ML-r2SCAN gives hexagonal CuAuSb$_3$ in No. 188 a shear modulus of elasticity of 18.9 GPa.
ML-r2SCAN predicts that Zr$_2$Ga/CdS(000$\bar{1}$) has a specific interfacial energy of -1.17 J/m^2.
ML-r2SCAN+rVV10 predicts that the P6$_3$/mmc Ti$_2$AlC(0001)/Pbam PbZrO$_3$(100) interface (remark: this method failed a lab check) has an interfacial work of separation of 2.17 J/m^2.
ML-HSE06+SOC gives the Si$_{1-x}$Ge$_x$ (x = 0.25)/In$_x$Ga$_{1-x}$As (x = 0.375) heterojunction on a (001) Si$_{0.75}$Ge$_{0.25}$ substrate (remark: this method failed a lab check) a conduction band step from Si$_{0.75}$Ge$_{0.25}$ to In$_{0.375}$Ga$_{0.625}$As of 0.02 eV.